Surrogate-model predictions

formula; functional; remark; work of separation [J/m²]
W5Si3(100) [I4/mcm]/Co(10-11) [P63/mmc] interface; ML-r2SCAN+rVV10; -; 3.1
CdTe(111)B [F-43m]/CaMg2N2(0001) [P-3m1] interface; ML-r2SCAN+rVV10; -; 0.8
PtGe2(110) [Pnnm]/TiAl(101) [P4/mmm] interface; ML-r2SCAN+rVV10; -; 2.4
TiH2(101) [I4/mmm]/NdS2(100) [P21/c] interface; ML-r2SCAN+rVV10; this method failed a lab check: work of separation; 1
Ti2GaN(0001) [P63/mmc]/ZnO2H2(001) [P212121] interface; ML-r2SCAN+rVV10; this method failed a lab check: work of separation; 3
Zr3Te(110) [I-4]/Ag(100) [Fm-3m] interface; ML-r2SCAN+rVV10; -; 2.7
Ta(110) [Im-3m]/Ru(10-10) [P63/mmc] interface; ML-r2SCAN+rVV10; -; 6.2
R-3m HgIn(01-12) on P-3m1 TiS2(0001); ML-r2SCAN+rVV10; this method failed a lab check: work of separation; 0.7
I-42m Ag2ZnSnS4(001) on I41/a SrMoO4(001); ML-r2SCAN+rVV10; -; 0.6
LaSn3(100) [Pm-3m]/TiSi(001) [Pnma] interface; ML-r2SCAN+rVV10; -; 1.9
NaCl(001)/Mg(0001) interface; ML-r2SCAN+rVV10; this method failed a lab check: a work of adhesion's change between two substrates; 0.2
Ti-terminated Ti2GaC(0001)/Pb(001) interface; ML-r2SCAN+rVV10; this method has passed no lab check, and failed one on pairs that react; 2.6
SrMg(100) [Pm-3m]/ZnCr2O4(100) [Fd-3m] interface; ML-r2SCAN+rVV10; this method failed a lab check: work of separation; 3.6
Be(10-10) [P63/mmc]/Ta2C(01-11) [P-3m1] interface; ML-r2SCAN+rVV10; -; 3.8
Cr3C2(001) [Pnma]/CaS(100) [Fm-3m] interface; ML-r2SCAN+rVV10; this method failed a lab check: work of separation; 1.5
Pt(111) [Fm-3m]/TiGe2(111) [Fddd] interface; ML-r2SCAN+rVV10; -; 3.6
P42/mnm MoO2(101) on Fm-3m Cu(100); ML-r2SCAN+rVV10; -; 1.9
Fm-3m Pt(111) on Im-3m Fe(111); ML-r2SCAN+rVV10; -; 4.6
Mo2N(100) [I41/amd]/OsAl2(101) [I4/mmm] interface; ML-r2SCAN+rVV10; this method failed a lab check: work of separation; 3.1
In(101) [I4/mmm]/ZnGeAs2(100) [I-42d] interface; ML-r2SCAN+rVV10; this method failed a lab check: work of separation; 1.2
Fe(100) [Im-3m]/Bi2O2Te(101) [I4/mmm] interface; ML-r2SCAN+rVV10; this method failed a lab check: work of separation; 1.6
Ni3S2(21-31) [R32]/La2O2Te(103) [I4/mmm] interface; ML-r2SCAN+rVV10; this method failed a lab check: work of separation; 0.7
ErAs(100) [Fm-3m]/CuAl(10-1) [C2/m] interface; ML-r2SCAN+rVV10; -; 1.7
Ag(110) [Fm-3m]/BeTe(111)B [F-43m] interface; ML-r2SCAN+rVV10; this method failed a lab check: work of separation; 1
P63/mmc PtSb(10-11) on P4/nmm AgLaOS(001); ML-r2SCAN+rVV10; this method failed a lab check: work of separation; 1.6
DyH2(110) [Fm-3m]/HfRu(100) [Pm-3m] interface; ML-r2SCAN+rVV10; -; 2.9
TiN(110)/CuZn(110) interface; ML-r2SCAN+rVV10; this method has passed no lab check, and failed one on pairs that react; 2.8
Co2MnGa(100) [Fm-3m]/Mg2SiO4(101) [Pnma] interface; ML-r2SCAN+rVV10; this method failed a lab check: work of separation; 1.5
Fm-3m Au(111) on Fm-3m Na2S(110); ML-r2SCAN+rVV10; this method failed a lab check: work of separation; 0.8
Pmc21 InGaN2(100) [wurtzite (11-20)] on F-43m ZnSe(110); ML-r2SCAN+rVV10; -; 0.7
ScNi2(110) [Fd-3m]/TiGe2(111) [Fddd] interface; ML-r2SCAN+rVV10; -; 3.5
baddeleyite-structured ZrO2(001)/CoAl(110) interface; ML-r2SCAN+rVV10; this method failed a lab check: a work of adhesion's change between two substrates; 1.6